1. CuGeLaRh$_{2}$ (P4/nmm): ML-r2SCAN sound velocity v$_{T}$ (shear mode) 2.20 km s⁻¹
2. Rh$_{7}$Sn (Fm-3m): ML-r2SCAN sound velocity v$_{T}$ (shear mode) 3.23 km s⁻¹
3. InS (Fm-3m): ML-r2SCAN sound velocity v$_{T}$ (shear mode) 1.90 km s⁻¹
4. AgCaF$_{6}$Sc (P4$_{2}$nm): ML-r2SCAN sound velocity v$_{T}$ (shear mode) 2.09 km s⁻¹